1. Mo8TcS15 (space group P3m1), (10-11) surface, from the bulk band edges: ML-r2SCAN+rVV10 ionization energy 5.30 eV
2. C$_{30}$H$_{26}$N$_{12}$S$_2$ (space group P$\bar{1}$): ML-r2SCAN+rVV10 predicted band gap 2.14 eV